Estimates for ideal, clean interfaces

[ML-estimated r2SCAN+rVV10] orthorhombic Cu2GeTe3(101)/monoclinic TaSe3(001): work of separation per unit area = 0.52 J/m²
[ML-estimated r2SCAN+rVV10] Fm-3m HoTe(100) on P42/mnm CrO2(110): work of separation per unit area = 2.71 J/m²
[ML-estimated r2SCAN+rVV10] cubic YMg(110)/cubic Cu(100): work of separation per unit area = 2.69 J/m²
[ML-estimated r2SCAN+rVV10] P6/mmm YB2(10-10) on Pnma Ni3B(001): work of separation per unit area = 5.29 J/m²
[ML-estimated r2SCAN+rVV10] orthorhombic Ni2Si(101)/TiSi2(010) (Cmcm): work of separation per unit area = 3.93 J/m²
[ML-estimated r2SCAN+rVV10] monoclinic TaTe2(20-1)/rhombohedral LaAlO3(0001) (remark: this method failed a lab check: work of separation): work of separation per unit area = 0.39 J/m²
[ML-estimated r2SCAN+rVV10] tetragonal NbIr(101)/orthorhombic PdF4(110) (remark: this method failed a lab check: work of separation): work of separation per unit area = 5.31 J/m²
[ML-estimated r2SCAN+rVV10] cubic KCl(100)/tetragonal BiOI(001): work of separation per unit area = 0.18 J/m²
[ML-estimated r2SCAN+rVV10] orthorhombic Cu3Sn(100)/cubic Cu3Au(111): work of separation per unit area = 2.64 J/m²
[ML-estimated r2SCAN+rVV10] R-3m CdCN2(01-12) on P4/nmm WO3(001): work of separation per unit area = 0.48 J/m²
[ML-estimated r2SCAN+rVV10] hexagonal NiAs(10-10)/GaSe(0001) (P-6m2) (remark: this method failed a lab check: work of separation): work of separation per unit area = 0.24 J/m²
[ML-estimated r2SCAN+rVV10] orthorhombic NiSi(001)/monoclinic Ba3P14(010) (remark: this method failed a lab check: work of separation): work of separation per unit area = 1.1 J/m²
[ML-estimated r2SCAN+rVV10] P21/c Co2Al9(001) on F-43m ScNiSb(110) (remark: this method failed a lab check: work of separation): work of separation per unit area = 2.35 J/m²
[ML-estimated r2SCAN+rVV10] hexagonal Lu(10-10)/tetragonal Ag2BaGeS4(100) (remark: this method failed a lab check: work of separation): work of separation per unit area = 2.73 J/m²
[ML-estimated r2SCAN+rVV10] Cd(0001) on MoO3(100) (molybdite structure) (remark: this method failed a lab check: a work of adhesion's change between two substrates): interface separation energy = 0.61 J/m²
[ML-estimated r2SCAN+rVV10] P63mc MoN(10-10) on Pm-3m SrHg(110): work of separation per unit area = 2.25 J/m²